# Predictions of a model fitted to DFT for possibly hypothetical materials

Ca6 H1 N1 Si2 [P-1, triclinic] was studied in ML-r²SCAN + spin-orbit coupling, where its coefficient α of the linear-in-k spin splitting in the conduction band equals 0.0000 eV Å.